Estimates, from a fitted model

Columns: ML-estimated thermal conductivity [W/(m K)]; ML-estimated modulus of compression [gigapascals]; ML-estimated formation enthalpy per atom [eV/atom]
AgYNO: 4.6 120 -1.67
Zn0.84Be0.04Mg0.048Ba0.072Se: 2.0 61 -0.98
Al₂Si₂O₇: 10 160 -3.27
CoLa₆Te₂: 1.5 44 -0.81
Yb₅Sc₃Se₁₂: 1.2 64 -1.93
InCa₃Sb₃: 1.3 39 -0.91
Nb₄Sb₄Sn: 3.8 100 -0.37
ErF₈LuNa₂: 3.2 76 -3.98
Cu₂Sr₂Sb₂O: 3.2 59 -1.16
Ir₃GdB (Pm3̄m, #221): 13 220 -0.65
Sn₂Cd₃S₇: 1.4 57 -0.64
YPSe₂O: 2.1 39 -1.75
Hf₀.₁Zr₀.₉SbPt: 3.6 140 -0.99
N₂Ni₃: 29 200 0.03
PdMgRb: 22 19 -0.29
Er₂Li₂Cl₂O₃: 2.7 65 -3.14